{"formula": "Bi4CaO8", "sg": "P-1", "xc": "ML-r²SCAN", "static dielectric constant κ": 38.2}
{"formula": "O3Sn2Sr", "sg": "Pnma", "xc": "ML-r2SCAN and r2SCAN+rVV10", "static dielectric constant κ": 10.5}